Surrogate-model predictions

At the estimated HSE06 level, Cl at an interstitial site next to Ge replacing Mg in rock-salt MgO (remark: shallow levels aren't counted) shows a transition level below conduction band (+1/-1) of 1.91 eV.
According to ML-HSE06, interstitial Zr next to Mg replacing Zr in monoclinic ZrO2 (remark: shallow levels aren't counted) has a transition level below conduction band (0/-1) of 0.39 eV.
At the estimated HSE06 level, a Ga vacancy next to La replacing Ga in monoclinic Ga2O3 (remark: shallow levels aren't counted) shows a transition level below conduction band (-2/-3) of 1.9 eV.
According to ML-HSE06, interstitial O next to Ta replacing Zr in monoclinic HfZrO4 (space group Pc) (an ordered alloy) (remark: shallow levels aren't counted) has a transition level below conduction band (+3/+1) of 4.83 eV.
According to surrogate HSE06, Ni at an interstitial site next to P replacing C in 4H-SiC (remark: shallow levels aren't counted) has a transition level below conduction band (+1/0) of 0.68 eV.
At the ML-predicted HSE06 level, Nb replacing Cu next to Ge replacing Cu in cuprite Cu2O (remark: shallow levels aren't counted) shows a transition level below conduction band (+3/+2) of 1.62 eV.
According to surrogate HSE06, F at an interstitial site next to S replacing O in quartz (SiO2) (space group P3221) (remark: shallow levels aren't counted) has a transition level below conduction band (+3/+2) of 7.66 eV.
According to ML-HSE06, C on N's site next to Ta on B's site in BN (space group F-43m) (remark: shallow levels aren't counted) has a transition level below conduction band (+1/0) of 1.43 eV.
According to ML-estimated HSE06, B on Be's site next to Na on Be's site in wurtzite BeO (space group P63mc) (remark: shallow levels aren't counted) has a transition level below conduction band (+1/0) of 8.95 eV.
According to ML-HSE06, Zn on Ga's site next to interstitial N in zinc-blende GaAs (space group F-43m) (remark: shallow levels aren't counted) has a transition level below conduction band (-1/-2) of 0.17 eV.
At the surrogate HSE06 level, Cl on S's site next to Ni on Zn's site in zinc-blende ZnS (space group F-43m) (remark: shallow levels aren't counted) shows a transition level below conduction band (0/-1) of 0.86 eV.
According to ML-HSE06, Si replacing W next to Ga replacing W in 2H-WS2 (space group P63/mmc) (remark: shallow levels aren't counted) has a transition level below conduction band (0/-1) of 1.3 eV.
At the ML-HSE06 level, As on Hf's site next to Mo on Hf's site in HfO2 (space group Pca21) (remark: shallow levels aren't counted) shows a transition level below conduction band (-1/-2) of 1.42 eV.
At the ML-HSE06 level, Zr replacing Ga next to Na replacing Ga in wurtzite GaN (remark: shallow levels aren't counted) shows a transition level below conduction band (0/-1) of 2.5 eV.
At the ML-estimated HSE06 level, a Si vacancy next to W replacing Hf in zircon-type HfSiO4 (remark: shallow levels aren't counted) shows a transition level below conduction band (-2/-3) of 2.54 eV.
At the ML-HSE06 level, C at an interstitial site next to Be replacing Zn in zincite (ZnO) (remark: shallow levels aren't counted) shows a transition level below conduction band (+2/+1) of 1.16 eV.
According to surrogate HSE06, La replacing Al next to F replacing As in zinc-blende AlAs (remark: shallow levels aren't counted) has a transition level below conduction band (+2/+1) of 1.24 eV.
According to ML-estimated HSE06, Al on Sc's site next to Be on Sc's site in cubic Sc2O3 (space group Ia-3) (remark: shallow levels aren't counted) has a transition level below conduction band (+1/0) of 4.57 eV.
At the ML-HSE06 level, Sn replacing Al next to Hf replacing Al in α-Al2O3 (remark: shallow levels aren't counted) shows a transition level below conduction band (0/-1) of 1.03 eV.
According to ML-HSE06, Be replacing Y next to As replacing Y in cubic Y2O3 (space group Ia-3) (remark: shallow levels aren't counted) has a transition level below conduction band (+1/-1) of 2.68 eV.
According to ML-HSE06, Ca on B's site next to F on As's site in cubic BAs (space group F-43m) (remark: shallow levels aren't counted) has a transition level below conduction band (+1/0) of 1.02 eV.
According to estimated HSE06, interstitial N next to Ga replacing Si in β-Si3N4 (remark: shallow levels aren't counted) has a transition level below conduction band (-2/-4) of 1.31 eV.
At the ML-HSE06 level, In replacing Sn next to Cu replacing Sn in tetragonal SnO (remark: shallow levels aren't counted) shows a transition level below conduction band (-1/-2) of 0.11 eV.
According to ML-predicted HSE06, interstitial C next to interstitial F in rhombohedral LaAlO3 (space group R-3c) (remark: shallow levels aren't counted) has a transition level below conduction band (0/-1) of 2.13 eV.